According to ML-DFT-r2SCAN, Sr3In4Pt8Au7 [R3m] has a bare intraband plasma frequency ħω_p of 3.46 eV.

At the ML-DFT-r2SCAN level, LaYRhCu [Amm2] shows a bare intraband plasma frequency ħω_p of 3.86 eV.

According to ML-DFT-r2SCAN, LaPd5Au7 [Imm2] has a bare intraband plasma frequency ħω_p of 3.91 eV.

At the ML-DFT-r2SCAN level, Mg5Au2Ge [I4/mmm] shows a bare intraband plasma frequency ħω_p of 6.09 eV.

At the ML-DFT-r2SCAN level, Y3Ag [Immm] shows a bare intraband plasma frequency ħω_p of 3.09 eV.

At the ML-DFT-r2SCAN level, Yb9Zn4 [I4/m] shows a bare intraband plasma frequency ħω_p of 1.78 eV.

At the ML-DFT-r2SCAN level, Sr4MgCu3O9 [Pm-3n] shows a bare intraband plasma frequency ħω_p of 2.73 eV.

According to ML-DFT-r2SCAN, LaMgIr5P2 [P4/mmm] has a bare intraband plasma frequency ħω_p of 3.73 eV.